Estimates, from a fitted model

Table. ML-estimated volume per atom [Å³].
Rb2BaP2O7, 16.77
FeP5C6Cl5F5, 20.7
BaNa2Sm2S6 (Cc), 24.9
ZnAgAs3S9, 22.6
MgTl2Zn3Ge2Se9, 25.9
LiTbO2, 13.09
LiBeAsH2O5, 9.95
NaLi4HfTi2O9, 10.16
ZnCa2F6, 12.84
Mn6InH8Br2O2 (P-1, no. 2), 13.45
Na2AgC3S3N3, 19.19
NdTa4HO12, 12.08
CsCr2LiO7, 16.61
Li2SbPdBr3F4, 19.54
Dy4MgNi2Ge4, 19.60
MnGeSe4Tl2, 27.2
Nb12Ni3Ag2H20Cl8O2, 12.24
Ba2Nd0.19Mn0.81MoO6, 13.96
O3Sc1.8Ti0.2 (Ia-3, no. 206), 11.64
CaDy2NiO5, 12.47
AgCrGeS3.25P0.75, 19.75
Al2P3H5O10, 10.76
NaBrH2SeO3, 15.08
CsDyMo2O8, 17.59
NaIn3P4Cu2H18O26, 9.69
Nd4Ti3O12, 12.19
Ho4Al7Si5, 18.24
SrI4As4O19, 15.41
LiCdAsO4, 12.39
ZnAg2C4S4N2.8O1.2, 19.60
Na3Cd2Cl7, 24.2
NiH4WO5, 8.91